formula & space group & case & method & remark & result \\
\hline
CaGaCOCl$_4$ & P-1, #2 & - & ML-r2SCAN+rVV10 shifted to the HSE06 gap & - & energy at which direct absorption first reaches 10 per micrometre 5.82 eV \\
La$_3$Al$_2$SnSi & Imm2, #44 & - & ML-r²SCAN & - & Poisson's ratio 0.232 \\
La$_2$Gd$_3$Bi$_3$O$_{12}$ & Pc, #7 & - & ML-r2SCAN and HSE06 & - & k²_max (thickness-shear mode) 7.0 % \\
ordered CdTe$_{0.75}$Se$_{0.25}$ & R3m, #160 & substitutional F impurity at the Te site, at the chemical potential limit most favorable to the defect & ML-r2SCAN+rVV10 with HSE06 band edges & further charges may be stable & defect formation energy ΔH$_D$,q (q = +1, E$_F$ = E$_V$) 0.45 eV \\
Ti$_4$Rh$_5$In & P4/mmm, #123 & - & ML-r²SCAN & - & T$_{lum}$ (film thickness 10 nm) 24.7 % \\
Al$_3$Ge$_4$Sb$_3$ & I-42m, #121 & - & ML-r2SCAN+rVV10 & - & net spin moment 0.000 μ_B/atom \\
KGdSiSe4 & P21 & - & ML-r2SCAN+SOC & - & band gap E$_g$ including spin-orbit coupling (r2SCAN) 2.36 eV \\
Zr$_7$Mn$_8$In & Pm-3m, #221 & - & ML-r²SCAN & - & net spin moment 1.214 μ_B/atom \\
Ba$_{12}$RhAu$_6$ & R-3, #148 & - & ML-r²SCAN & - & cohesive energy (E$_{coh}$) 3.18 eV per atom \\
HfCuZn$_{11}$ & C2/m, #12 & - & ML-r²SCAN & - & energy of the lowest-lying plasmon 13.1 eV \\
CaAgPb$_2$ & Pnma, #62 & - & ML-r²SCAN & - & interband part of Im ε(ω) at a photon energy of 1 eV 39.9 \\
Ca2Ni5Ge8O22F2 & C2/m & - & ML-r²SCAN & - & arithmetic mean of the phonon frequencies 389 cm^-1 \\
magnesium selenide (MgSe) & Fm-3m, #225 & substitutional Ag impurity at the Mg site & ML-HSE & further charges may be stable & (+1/0) CTL below the CBM 2.41 eV \\
PdPtSe$_2$ & Pmna, #53 & - & ML-r²SCAN & - & estimated slope of the minimum direct gap vs. ln(V/V$_0$) -1.29 eV \\
Tm2MgSn2 & P4/mbm & - & ML-r²SCAN & - & real part of the dielectric function at 633 nm 8.7 \\
V$_6$PtIn & Pm-3, #200 & - & ML-r²SCAN & - & volume-specific absorption cross-section σ$_{abs}$/V of a small sphere in H₂O (700–1350 nm) 3.13 μm²/μm³ \\